{"formula": "VPt3 on SiGe(110)", "xc": "ML-r2SCAN", "interface energy [J/m²]": -0.6}
{"formula": "La6AlCu2Ag9", "sg": "Fmmm", "xc": "ML-r2SCAN", "predicted band gap [eV]": 0.0}
{"formula": "Pd7Se4(100) [P21212]/Sr2Si(001) [Pnma] interface", "xc": "ML-r2SCAN+rVV10", "remark": "this method failed a lab check", "work of separation [J/m²]": 2.4}
{"formula": "ZrBi on Ge(001)", "xc": "ML-r2SCAN", "interface energy [J/m²]": 0.3}
{"formula": "NdPO4", "sg": "I41/amd", "case": "Mg on Nd's site, in the growth that favours it most", "xc": "ML-r2SCAN with HSE06 band edges", "remark": "further charges may be stable", "formation energy with Fermi level in mid gap [eV]": 0.1}
{"formula": "monoclinic Cs2NbBr4F2", "sg": "No. 12", "xc": "ML-r2SCAN+rVV10", "mean electron effective mass [m_e]": 22}
{"formula": "SrSnO3(110) [Pm-3m] with a MgWO4(110) [P2/c] overlayer", "xc": "ML-r2SCAN+rVV10 with HSE06 band edges", "valence offset (film less substrate) [eV]": -0.7}
{"formula": "amorphous Se54Ge24Sb22", "xc": "ML-r2SCAN with HSE06's shift", "remark": "a learned potential made the glass; this method failed a lab check", "predicted Tauc gap [eV]": 1.1}
{"formula": "monoclinic Ca3SnBi2Ir18", "sg": "No. 11", "xc": "ML-r2SCAN", "plasma frequency [eV]": 2.7}
{"formula": "rhombohedral V14Mo14O76Se", "sg": "No. 146", "xc": "ML-DD-RSH-CAM with spin-orbit coupling", "predicted band gap [eV]": 2.3}
{"formula": "Pnma SrHfO3(101) on P42/mnm MnF2(100)", "xc": "ML-r2SCAN+rVV10 with HSE06 band edges", "valence offset (film less substrate) [eV]": -0.9}
{"formula": "orthorhombic Sc7Ag3Ge7Pd16", "sg": "No. 64", "xc": "ML-r2SCAN", "formation energy [eV/atom]": -0.7}
{"formula": "Pd2Si(10-10) [P-62m] contact on CaS(100) [Fm-3m]", "xc": "ML-r2SCAN+rVV10 with HSE06 band edges", "remark": "this method failed a lab check", "electron barrier [eV]": 1.1}
{"formula": "monoclinic Cu24As7S32At", "sg": "No. 8", "xc": "ML-r2SCAN", "bulk modulus [GPa]": 75}
{"formula": "monoclinic Bi2O2(SO4)", "sg": "No. 15", "case": "In substituting for O (In_O), optimal growth conditions for forming the defect", "xc": "ML-r2SCAN with HSE06 band edges", "remark": "further charges may be stable", "formation energy with Fermi level in mid gap [eV]": 4.1}
{"formula": "monoclinic In2Sn5Te11Ir2Au2", "sg": "No. 9", "case": "T = 300 K", "xc": "ML-r2SCAN", "isotopically pure lattice thermal conductivity [W/(m K)]": 0.6}
{"formula": "1L phosphorene supported on VTe2", "xc": "ML-r2SCAN+rVV10 with HSE06 band edges", "remark": "this method failed a lab check", "electron barrier [eV]": 1.0}
{"formula": "Al0.0625Ga0.9375As/In0.4375Ga0.5625As on InP(110)", "xc": "ML-HSE06+SOC", "remark": "this method failed a lab check", "hole barrier from the first layer into the second [eV]": 0.1}
{"formula": "Ca2In2O5", "sg": "C2/m", "case": "Ca on In's site", "xc": "ML-r2SCAN with HSE06 band edges", "remark": "further charges may be stable", "transition level above valence band (0/-1) [eV]": 1.1}
{"formula": "Ni2Si/ZnTe(110) contact", "xc": "ML-r2SCAN", "interface energy [J/m²]": 1.6}
{"formula": "crystalline Nb3Au on amorphous ZrO2", "xc": "ML-r2SCAN", "remark": "a learned potential made the glass; this method failed a lab check", "effective work function [eV]": 3.8}
{"formula": "CdZn2Te3", "sg": "Imm2", "xc": "ML-HSEsol", "electronic permittivity": 7.3}
{"formula": "amorphous Te57In27Ge16", "xc": "ML-r2SCAN+rVV10", "remark": "a learned potential made the glass", "formation energy [eV/atom]": -0.2}
{"formula": "tetragonal Hf4Co3Ru(1 0 4) surface", "sg": "No. 123", "xc": "ML-r2SCAN", "work function [eV]": 4.2}
{"formula": "triclinic RaTi10O20", "sg": "No. 2", "xc": "ML-r2SCAN+U", "hole mass [m_e]": 21}
{"formula": "tetragonal Mg5RhAu4", "sg": "No. 123", "xc": "ML-r2SCAN", "predicted band gap [eV]": 0.0}
{"formula": "Ti3Be/a-HfO2 stack, with 2 interfacial O atoms per nm²", "xc": "ML-r2SCAN", "remark": "a learned potential made the glass; this method failed a lab check", "effective work function [eV]": 3.6}
{"formula": "hexagonal YSnO2N", "sg": "No. 185", "xc": "ML-r2SCAN", "bulk modulus [GPa]": 170}
{"formula": "bilayer of GeF4", "xc": "ML-r2SCAN+rVV10", "remark": "this method failed a lab check", "work of separation [J/m²]": 0.32}
{"formula": "Zn0.375Cd0.625Se/Si0.09375Ge0.90625 on Ge(110)", "xc": "ML-HSE06+SOC", "remark": "this method failed a lab check", "electron barrier from the first layer into the second [eV]": 0.3}
{"formula": "orthorhombic BaRhGa2", "sg": "No. 63", "xc": "ML-r2SCAN", "shear modulus [GPa]": 25}
{"formula": "tetragonal Ca6Ti4O13(1 1 1) surface", "sg": "No. 123", "xc": "ML-r2SCAN", "surface energy [J/m2]": 1.1}